Estimated by a model fitted to DFT

{"compound": "diamond-cubic Ge", "space_group": "Fd-3m", "system": "As on Ge's site next to interstitial N", "method": "ML-estimated HSE06", "E_bind ((As_{Ge}–N_{i})[0] from As_{Ge}[+] + N_{i}[-], > 0 is attractive) [eV]": 0.71}
{"compound": "monoclinic HfO2", "space_group": "P21/c", "system": "F on O's site next to Mo on Hf's site", "method": "ML-predicted HSE06", "E_bind (Fermi level at the host's own trapped hole's level, > 0 is attractive) [eV]": -0.57}
{"compound": "tetragonal ZrSiO4", "space_group": "I41/amd", "system": "Mo on the Zr site paired with Sb on the Si site (Mo_{Zr}–Sb_{Si})", "method": "ML-HSE06", "E_bind (EF = Ev + Eg/2, > 0 is attractive) [eV]": -0.06}
{"compound": "zircon-type HfSiO4", "system": "Cd on the Hf site paired with Se on the O site (Cd_{Hf}–Se_{O})", "method": "ML-predicted HSE06", "E_bind ((Cd_{Hf}–Se_{O})[+] from Cd_{Hf}[-] + Se_{O}[2+], > 0 is attractive) [eV]": 2.79}
{"compound": "hexagonal GaN", "system": "Ni on the Ga site paired with F at an interstitial site (Ni_{Ga}–F_{i})", "method": "ML-HSE06", "E_bind ((Ni_{Ga}–F_{i})[-] from Ni_{Ga}[0] + F_{i}[-], > 0 is attractive) [eV]": 0.49}
{"compound": "rutile GeO2", "space_group": "P42/mnm", "system": "interstitial K next to interstitial Mn", "method": "ML-predicted HSE06", "E_bind ((K_{i}–Mn_{i})[4+] from K_{i}[+] + Mn_{i}[3+], > 0 is attractive) [eV]": -0.76}
{"compound": "2H-MoS2", "space_group": "P63/mmc", "system": "Sn on the Mo site paired with Li at an interstitial site (Sn_{Mo}–Li_{i})", "method": "surrogate HSE06", "E_bind ((Sn_{Mo}–Li_{i})[-] from Sn_{Mo}[2-] + Li_{i}[+], > 0 is attractive) [eV]": 0.95}
{"compound": "corundum (Al2O3)", "system": "La on the Al site paired with Li at an interstitial site (La_{Al}–Li_{i})", "method": "estimated HSE06", "E_bind ((La_{Al}–Li_{i})[+] from La_{Al}[0] + Li_{i}[+], > 0 is attractive) [eV]": 0.21}
{"compound": "CuAu-I ordered InGaAs2", "system": "Ca on the Ga site paired with Hf on the Ga site (Ca_{Ga}–Hf_{Ga}), ordered alloy phase", "method": "ML-predicted HSE06", "E_bind (n-type limit, EF = Ec, > 0 is attractive) [eV]": 0.27}
{"compound": "zinc-blende GaAs", "system": "Be on the Ga site paired with F at an interstitial site (Be_{Ga}–F_{i})", "method": "surrogate HSE06", "E_bind (EF = Ev + Eg/2, > 0 is attractive) [eV]": -0.22}
{"compound": "h-BN", "system": "N-on-B antisite defect paired with F at an interstitial site (N_{B}–F_{i})", "method": "surrogate HSE06", "E_bind ((N_{B}–F_{i})[-] from N_{B}[0] + F_{i}[-], > 0 is attractive) [eV]": 1.05}
{"compound": "zinc-blende SiGe", "system": "Ge vacancy paired with Be at an interstitial site (V_{Ge}–Be_{i}), ordered alloy phase", "method": "ML-HSE06", "E_bind ((V_{Ge}–Be_{i})[2-] from V_{Ge}[2-] + Be_{i}[0], > 0 is attractive) [eV]": 2.28}
{"compound": "β-Si3N4", "space_group": "P63/m", "system": "Mg on the Si site paired with Sn on the Si site (Mg_{Si}–Sn_{Si})", "method": "ML-estimated HSE06", "E_bind (neutral pair from neutral constituents, > 0 is attractive) [eV]": 0.33}
{"compound": "cubic C", "space_group": "Fd-3m", "system": "Si on a lattice site paired with Sn on a lattice site (Si_{C}–Sn_{C})", "method": "surrogate HSE06", "E_bind ((Si_{C}–Sn_{C})[2+] from Si_{C}[0] + Sn_{C}[0] + 2 h⁺, > 0 is attractive) [eV]": -1.79}
{"compound": "wurtzite AlN", "system": "O on the N site paired with Sn on the Al site (O_{N}–Sn_{Al})", "method": "ML-HSE06", "E_bind (p-type limit, EF = Ev, > 0 is attractive) [eV]": -0.88}
{"compound": "zinc-blende InP", "system": "B on the In site paired with Ni on the In site (B_{In}–Ni_{In})", "method": "ML-HSE06", "E_bind ((B_{In}–Ni_{In})[+] from B_{In}[0] + Ni_{In}[+], > 0 is attractive) [eV]": 0.04}
{"compound": "sinoite (Si2N2O)", "system": "Na on the Si site paired with a Si vacancy (Na_{Si}–V_{Si})", "method": "ML-estimated HSE06", "E_bind (neutral pair from neutral constituents, > 0 is attractive) [eV]": 3.73}
{"compound": "zinc-blende AlAs", "system": "Cu at an interstitial site paired with O at an interstitial site (Cu_{i}–O_{i})", "method": "ML-estimated HSE06", "E_bind (neutral pair from neutral constituents, > 0 is attractive) [eV]": 0.26}
{"compound": "diamond cubic Si", "system": "Ag on a lattice site paired with As on a lattice site (Ag_{Si}–As_{Si})", "method": "ML-estimated HSE06", "E_bind (neutral pair from neutral constituents, > 0 is attractive) [eV]": 1.42}
{"compound": "monoclinic InGaZnO4", "space_group": "P2/m", "system": "Al on the Ga site paired with Sc on the Zn site (Al_{Ga}–Sc_{Zn}), ordered alloy phase", "method": "ML-HSE06", "E_bind ((Al_{Ga}–Sc_{Zn})[+] from Al_{Ga}[0] + Sc_{Zn}[+], > 0 is attractive) [eV]": 0.04}
{"compound": "tungstenite (WS2)", "space_group": "P63/mmc", "system": "O on the S site paired with Ni at an interstitial site (O_{S}–Ni_{i})", "method": "ML-estimated HSE06", "E_bind (EF = Ev + Eg/2, > 0 is attractive) [eV]": 0.16}
{"compound": "monoclinic ZrO2", "space_group": "P21/c", "system": "C on the O site paired with K at an interstitial site (C_{O}–K_{i})", "method": "ML-predicted HSE06", "E_bind ((C_{O}–K_{i})[3+] from C_{O}[2+] + K_{i}[+], > 0 is attractive) [eV]": -0.01}
{"compound": "C-type Y2O3", "system": "Fe on the Y site paired with Lu on the Y site (Fe_{Y}–Lu_{Y})", "method": "estimated HSE06", "E_bind ((Fe_{Y}–Lu_{Y})[0] from Fe_{Y}[0] + Lu_{Y}[0], > 0 is attractive) [eV]": 0.08}
{"compound": "HfZrO4", "space_group": "Pc", "system": "Ti on Hf's site next to interstitial Co, an ordered alloy", "method": "ML-estimated HSE06", "E_bind ((Ti_{Hf}–Co_{i})[3-] from Ti_{Hf}[2-] + Co_{i}[-], > 0 is attractive) [eV]": 0.24}